# Learned estimates of DFT results for materials that may not exist

We ran ML-r2SCAN with spin–orbit coupling on CsK3N2P6Pa4 (#12) and found that its Eg (r2SCAN+SOC) is 0.90 eV.
When FSe2Te (#12) is calculated with ML-r2SCAN with spin–orbit coupling, the Eg (r2SCAN+SOC) is 0.58 eV.
We ran ML-r2SCAN with spin–orbit coupling on Ba2Se5TlY (#36) and found that its Eg (r2SCAN+SOC) is 0.83 eV.
When Cl6K3Na2Tl (#12) is calculated with ML-r2SCAN with spin–orbit coupling, the Eg (r2SCAN+SOC) is 4.09 eV.